Surrogate-model predictions for real and hypothetical materials (not calculations):

Calculations on C on P's site in MgSnAsP (I212121) (in the growth that favours it most) with ML-r2SCAN with HSE06 band edges (remark: further charges may be stable) yield a formation energy with Fermi level in mid gap of 2.8 eV.
With ML-r2SCAN with HSE06 band edges, we obtain for nitrogen substituting for oxygen in CuNb3O8 (P21/c, no. 14) (under the most favorable growth conditions for the defect) (remark: further charges may be stable) a formation energy with Fermi level in mid gap of 2.9 eV.